# Neural-network predictions for real and hypothetical materials

When Ru (0001) deposited on ZrO2-terminated BaZrO3 (001) is calculated with ML-r2SCAN+rVV10 with HSE06 band edges, the E_c − E_F at the interface is 1.79 eV. When trigonal Cr2IBr4F [P-31m] is calculated with ML-r2SCAN+U+rVV10, the average electron effective mass is 3.5 m_0. When H on Se's site in Rb3GePSe7 [P-1] is calculated with ML-HSE (remark: further charges may be stable), the (+1/0) charge transition level above the VBM is 1.05 eV. When amorphous Co60Zr22Y18 oxide is calculated with ML-r²SCAN (remark: a learned potential made the glass), the dielectric constant κ (static) is 17.7.